# A fitted model's guesses for materials that may not exist (not calculations)

At the ML-r²SCAN level, a (100)-oriented triclinic Y2Te3W2Se3O21 surface [No. 2] (from the bulk band edges) shows an ionization potential (IP) of 7.2 eV. At the ML-r2SCAN+rVV10 level, a (100)-oriented monoclinic AgSnSbTe3 surface [No. 11] (from the bulk band edges) shows an ionization potential (IP) of 4.6 eV. At the ML-r²SCAN level, a (2-1-13)-oriented rhombohedral LaAlF6 surface [No. 148] (from the bulk band edges) shows an ionization potential (IP) of 10.0 eV. According to ML-HSE, a (01-11)-oriented trigonal SrHf5Ge2N10 surface [No. 164] (from the bulk band edges) has an ionization potential (IP) of 4.8 eV.